Estimates, from a fitted model

# ML-estimated band gap [eV]; ML-estimated enthalpy of formation from the elements [eV atom⁻¹]
Ba6Al2GeSe11 = 2.29 -1.8
AlIn3Sb4 = 0.63 -0.18
MoH3CO6 = 3.63 -1.4
Bi2CdI2O11 = 2.93 -0.79
ZnS0.99Se0.01 = 3.61 -1.1
K4Ta2S11 = 2.47 -1.1
VBr1.99Cl0.01 = 3.19 -1.3
Sc3RhO6 (Cmc2_1, no. 36) = 2.71 -3.2
CsTbSe2 = 2.93 -2.0
MgBa3Ti4O12 = 3.36 -3.4
Nb2FeBiO8 (I4_1/amd, no. 141) = 2.04 -2.3
Na2Mn2PtSe6 = 1.13 -0.71
NaBe4As3 = 1.36 -0.33
Pr3Si2ClO8 = 5.91 -3.5
Sn0.17Te0.15Pb0.83Se0.85 = 0.12 -0.46
GaSb0.2As0.8 = 0.96 -0.36
Sc1.96Y0.04Te3 = 0.54 -1.4
RbInSn2Se6 = 1.82 -0.68
La0.5Er0.5MnO3 = 1.15 -3.0
La1.6Nd0.4O3 = 5.08 -3.7
K2Li2SiS4 = 4.11 -1.4
Er2MgO4 = 5.83 -3.7
Cs5Sb2TeBr15 = 2.12 -1.3
CaZnSeO = 3.46 -2.0